Estimates from a network trained on simulations (not calculations)

ML-r²SCAN run on hexagonal Er12Re5C15 (space group P-62m) finished: reflectance (dip in reflectance) = 38.3 %